Estimates, from a fitted model

K2WO3 exhibits an ML-estimated relative permittivity of 8.8.
Summary
AlBiSe3
ML-estimated zero-frequency dielectric constant: 41
Assume the ML-estimated zero-frequency dielectric constant of LaScMnO5 is 21.1.
The ML-estimated static dielectric constant ε_s of InHO is close to 10.8.